Machine-learning estimates, not calculations

Crystal & Space group & System & Functional & Result \\
\hline
α-tin monoxide & P4/nmm & boron–hydrogen complex (B$_{\mathrm{Sn}}$–H$_{\mathrm{i}}$) & estimated HSE06 & binding energy E$_{b}$ for B$_{\mathrm{Sn}}^{-}$ + H$_{\mathrm{i}}^{+}$ → (B$_{\mathrm{Sn}}$-H$_{\mathrm{i}}$)$^{0}$ (> 0 is attractive) 1.18 eV \\
monoclinic zirconia & P2$_{1}$/c & strontium–zinc complex (SrZr–ZnZr) & ML-HSE06 & binding energy E$_{b}$ for E$_{F}$ = E$_{v}$ + E$_{g}$/2 (> 0 is attractive) -0.39 eV \\
indium phosphide (InP) & - & carbon–iron complex (C$_{\mathrm{P}}$–Fe$_{\mathrm{i}}$) & ML-predicted HSE06 & binding energy E$_{b}$ for E$_{F}$ = E$_{v}$ + E$_{g}$/2 (> 0 is attractive) 0.68 eV \\
monoclinic hafnium oxide & P2$_{1}$/c & rhenium–yttrium complex (ReHf–YHf) & ML-predicted HSE06 & binding energy E$_{b}$ for Re$_{\mathrm{Hf}}^{0}$ + Y$_{\mathrm{Hf}}^{-}$ → (Re$_{\mathrm{Hf}}$-Y$_{\mathrm{Hf}}$)$^{-}$ (> 0 is attractive) 0.08 eV \\
theta-alumina & - & sulfur–fluorine complex (S$_{\mathrm{O}}$–F$_{\mathrm{i}}$) & ML-estimated HSE06 & binding energy E$_{b}$ for p-type limit, E$_{F}$ = E$_{v}$ (> 0 is attractive) 2.43 eV \\
rhombohedral LaAlO3 & R-3c & Si on Al's site next to W on Al's site & surrogate HSE06 & binding energy E$_{b}$ for Si$_{\mathrm{Al}}^{+}$ + W$_{\mathrm{Al}}^{3+}$ → (Si$_{\mathrm{Al}}$-W$_{\mathrm{Al}}$)$^{4+}$ (> 0 is attractive) -0.26 eV \\
cubic indium oxide & - & lanthanum–sodium complex (La$_{\mathrm{In}}$–Na$_{\mathrm{i}}$) & ML-predicted HSE06 & binding energy E$_{b}$ for La$_{\mathrm{In}}^{0}$ + Na$_{\mathrm{i}}^{+}$ → (La$_{\mathrm{In}}$-Na$_{\mathrm{i}}$)$^{+}$ (> 0 is attractive) 0.08 eV \\
gallium phosphide (GaP) & - & silver–zinc complex (AgGa–ZnGa) & ML-predicted HSE06 & binding energy E$_{b}$ for E$_{F}$ = E$_{v}$ + E$_{g}$/2 (> 0 is attractive) -0.48 eV \\
monoclinic gallium oxide & - & carbon–phosphorus complex (CO–PGa) & ML-HSE06 & binding energy E$_{b}$ for C$_{\mathrm{O}}^{0}$ + P$_{\mathrm{Ga}}^{2+}$ → (C$_{\mathrm{O}}$-P$_{\mathrm{Ga}}$)$^{2+}$ (> 0 is attractive) 0.8 eV \\
HfZrO4 & Pc & Be on Hf's site next to interstitial Li, an ordered alloy & ML-estimated HSE06 & binding energy E$_{b}$ for neutral pair from neutral constituents (> 0 is attractive) 5.36 eV \\
silicon (Si) & - & silver–chlorine complex (Ag$_{\mathrm{Si}}$–Cl$_{\mathrm{i}}$) & surrogate HSE06 & binding energy E$_{b}$ for Ag$_{\mathrm{Si}}^{0}$ + Cl$_{\mathrm{i}}^{+}$ → (Ag$_{\mathrm{Si}}$-Cl$_{\mathrm{i}}$)$^{+}$ (> 0 is attractive) 0.87 eV \\
wurtzite GaN & P63mc & Cd on Ga's site next to interstitial N & ML-estimated HSE06 & binding energy E$_{b}$ for neutral pair from neutral constituents (> 0 is attractive) 2.36 eV \\